Predictions of a model fitted to DFT for real and hypothetical materials:

| Formula | Theory | Remark | EWF [eV] |
|---|---|---|---|
| crystalline LuTc on a HfO₂ substrate | ML-r²SCAN | a learned potential made the glass; this method failed a lab check | 3.50 |
| LuHf on an Al₂O₃ substrate | ML-r²SCAN | a learned potential made the glass; this method failed a lab check | 3.44 |
| crystalline Zr3NbC4 on amorphous HfSiO4 with 4.5 O/nm² between them | ML-r²SCAN | a learned potential made the glass; this method failed a lab check | 3.89 |
| Ta₃Sb on a SiO₂ substrate | ML-r²SCAN | a learned potential made the glass; this method failed a lab check | 4.41 |
| Ni3Al on amorphous Al2O3 | ML-r²SCAN | a learned potential made the glass; this method failed a lab check | 4.26 |
| Pt₃Be on a HfO₂ substrate, with 7 O/nm² at the interface | ML-r²SCAN | a learned potential made the glass; this method failed a lab check | 5.83 |
| CdV on a ZrO₂ substrate | ML-r²SCAN | a learned potential made the glass; this method failed a lab check | 3.85 |
| crystalline Ti3Cd on amorphous SiO2 | ML-r²SCAN | a learned potential made the glass; this method failed a lab check | 3.75 |
| Os₃Al on an Al₂O₃ substrate | ML-r²SCAN | a learned potential made the glass; this method failed a lab check | 4.23 |
| Co₃Ir on a HfSiO₄ substrate, with 2 O/nm² at the interface | ML-r²SCAN | a learned potential made the glass; this method failed a lab check | 5.02 |
| AlRh on a HfO₂ substrate, with 4.5 O/nm² at the interface | ML-r²SCAN | a learned potential made the glass; this method failed a lab check | 4.44 |
| crystalline Tc₃Al on a HfO₂ substrate | ML-r²SCAN | a learned potential made the glass; this method failed a lab check | 4.20 |
| Fe₃Mo on a ZrO₂ substrate, with 7 O/nm² at the interface | ML-r²SCAN | a learned potential made the glass; this method failed a lab check | 4.72 |
| crystalline Cu₃Ni on a ZrO₂ substrate | ML-r²SCAN | a learned potential made the glass; this method failed a lab check | 4.36 |
| largely disordered NiTa on a ZrO₂ substrate | ML-r²SCAN | a learned potential made the glass; this method failed a lab check | 3.85 |
| Hf₃Zr on an Al₂O₃ substrate | ML-r²SCAN | a learned potential made the glass; this method failed a lab check | 3.67 |